Values estimated by a neural network for known or invented materials

With ML-DFT-r2SCAN, we obtain for tetragonal Ca3Ni2B2N3 in I4/mmm an elastic anisotropy (universal index) of 0.44.
Calculations on monoclinic H2SnF6 in C2/c with ML-DFT-r2SCAN yield an elastic anisotropy (universal index) of 1.69.
With ML-DFT-r2SCAN, we obtain for monoclinic Ag2CdGeSe2S2 in C2/c an elastic anisotropy (universal index) of 0.86.
Calculations on monoclinic zinc hexathiohypodiphosphate (Zn2P2S6) in C2/m with ML-r²SCAN+rVV10 yield an elastic anisotropy (universal index) of 5.1.
With ML-DFT-r2SCAN, we obtain for Fe3Cu4Si8Ni2Pt4 in P3m1 an elastic anisotropy (universal index) of 0.53.
Calculations on BaHf6Zn2 in P4/mmm with ML-DFT-r2SCAN yield an elastic anisotropy (universal index) of 1.40.
With ML-DFT-r2SCAN, we obtain for orthorhombic SrCa4Rh2 in Ima2 an elastic anisotropy (universal index) of 0.51.
Calculations on trigonal Ti9SnS16 in P-3m1 with ML-r²SCAN+rVV10 yield an elastic anisotropy (universal index) of 1.38.